Predictions of a model fitted to DFT for possibly hypothetical materials (not calculations):

Q: What does ML-r2SCAN+rVV10 give for a (2 0 -1) slab of Sn2Na2Se3 (C2/c)?
A: The ionization potential is 4.3 eV.

Q: What does ML-DFT-r2SCAN give for a (0 0 1) slab of CaSi2S5 (Cmce)?
A: The ionization potential is 6.6 eV.

Q: What does ML-r2SCAN+rVV10 give for a (1 0 2) slab of InFe2CuSe4 (I-42m)?
A: The ionization potential is 5.1 eV.

Task: estimate the ML-DFT-r2SCAN result for a (0 0 1) slab of Mo2YLaN6 (P21/m).
Answer: ionization potential 6.0 eV

Task: estimate the ML-DFT-r2SCAN result for a (1 2 0) slab of TiTm2O5 (Pnma) (remark: 4f levels left out).
Answer: ionization potential 6.4 eV

Task: estimate the ML-DFT-r2SCAN result for a (1 0 0) slab of Zr2Mg3O7 (Cmc21).
Answer: ionization potential 6.0 eV

Task: estimate the ML-r2SCAN+rVV10 result for a (1 0 0) slab of ordered Mg0.8Hg0.2S (I-4).
Answer: ionization potential 6.6 eV

Task: estimate the ML-DFT-r2SCAN result for the (010) surface of MgAl2GeN4 (Pc).
Answer: ionization potential 5.2 eV

Q: What does ML-r2SCAN+rVV10 give for the (001) surface of CdBiGe2I (P21/m)?
A: The ionization potential is 5.0 eV.

Task: estimate the ML-DFT-r2SCAN result for a (2 0 -1) slab of Fe21NaO32 (C2).
Answer: ionization potential 5.3 eV

Q: What does ML-DFT-r2SCAN give for a (0 0 1) slab of ZnTlKSiTe4 (I222)?
A: The ionization potential is 4.7 eV.

Task: estimate the ML-r2SCAN+U+rVV10 result for the (001) surface of Ag12Ge6O27Cl4F2 (C2).
Answer: ionization potential 6.9 eV

Q: What does ML-r2SCAN+rVV10 give for the (111) surface of CdO (Fm-3m)?
A: The ionization potential is 5.7 eV.

Q: What does ML-DFT-r2SCAN give for a (1 0 0) slab of SnPdRhLiRbS5 (P2221)?
A: The ionization potential is 4.1 eV.

Q: What does ML-r2SCAN+rVV10 give for a (1 1 0) slab of cubic Mo4GaS8?
A: The ionization potential is 5.3 eV.

Task: estimate the ML-DFT-r2SCAN result for a (0 1 0) slab of Ti2CaSrO6 (Amm2).
Answer: ionization potential 6.4 eV

Task: estimate the ML-r2SCAN+rVV10 result for a (10-12) slab of W2HfO2Se4 (P-3m1).
Answer: ionization potential 5.0 eV

Task: estimate the ML-r2SCAN+rVV10 result for a (2 0 -1) slab of ordered Ga1.75Al0.25Se5 (Cm).
Answer: ionization potential 5.4 eV

Q: What does ML-DFT-r2SCAN give for a (10-14) slab of Ag3Na2RbSb2 (R-3m)?
A: The ionization potential is 3.4 eV.

Q: What does ML-r2SCAN+rVV10 give for a (1 0 0) slab of Rb2InHF2S2 (C2221)?
A: The ionization potential is 5.1 eV.

Q: What does ML-r2SCAN+rVV10 give for a (0 1 0) slab of AlNaOS (Cmc21)?
A: The ionization potential is 5.4 eV.

Task: estimate the ML-DFT-r2SCAN result for a (1 0 -2) slab of monoclinic VLaO4.
Answer: ionization potential 7.4 eV

Q: What does ML-r2SCAN+D4 give for a (3 1 0) slab of Y2Se2Te (I4/mmm)?
A: The ionization potential is 5.0 eV.

Q: What does ML-DFT-r2SCAN give for a (0 1 0) slab of SnZnBi2O6 (P21/c)?
A: The ionization potential is 5.9 eV.